Estimates, from a fitted model

# ML-estimated average atomic volume [Å³/atom]
Pd2CoCr | 13.67
GeS2O6 | 14.21
CuH6C4S2Br2O2 | 13.85
PdTlSr | 25.3
CsSrHPb2Br6 | 32.6
Ir2NaSr3O9 | 13.05
NiAs3 | 17.59
Ti3Lu2N6 | 11.58
CuSb3H10BrO12 (space group P21212) | 10.57
NiH8C2O2N4Cl2 | 10.77
Ni4SrAs6 | 17.04
KB6Mo4Br6O8 | 19.30
In5Fe2 | 20.1
Cs3Al13S21 | 24.5
NiTlTeClO4 | 16.96
PdSnLu | 20.8
SiPbS3 | 23.6
W4Eu2Se15 | 26.1
ErNaF5 | 13.46
SnTe2O6F2 | 14.44
Nb2Sr3Rb6O11 | 18.41
SnAlRbSe4 | 31.6
BaPbGe2.88Si0.12O9 | 14.99
Pr2LiBr5 | 29.1
BiLiZr2Se6 | 24.7
Sm2Ge2O7 | 13.20
IrAgLa2O6 | 13.72
CaSnAs2O8 | 13.34
K6C6S2I2O | 25.9
Rh3Al2K9F24 | 14.53
Li6GaSBr3O2 | 17.25
HoAlZnC6S13 | 23.4